A fitted model's guesses for real and hypothetical materials:

| crystal | space group | case | functional | remark | result |
|---|---|---|---|---|---|
| Na7Mn8CuO16 | C2/c | at 300 K | ML-r2SCAN+U | - | isotopically pure lattice thermal conductivity 5 W/(m K) |
| BiMn2O6Pb | Cm | - | ML-r2SCAN+U | - | bulk modulus 106 GPa |
| H7C22O5 | P1 | (110) surface | ML-r2SCAN+rVV10 | - | surface energy 0.7 J/m2 |
| C8H10N2O2 | P21 | (100) face | an ML model of the study of adsorption in HSE06+D4 (starting from r2SCAN's structures) | - | adsorption energy of O by HSE06+D4 2.7 eV |
| amorphous Zn39C58N3 (2.439 g/cc) | - | - | ML-r2SCAN | a learned potential made the glass | static dielectric constant 14 |
| YNi4Cd | F-43m | (110) surface | ML-r2SCAN | - | work function 3.9 eV |
| CuO3Si | C2/m | - | ML-PBEsol | - | bulk modulus 60 GPa |
| Ti3C2Cl2 contact to ML h-BN | - | - | ML-r2SCAN+rVV10 with HSE06 band edges | this method failed a lab check | electron barrier 3.6 eV |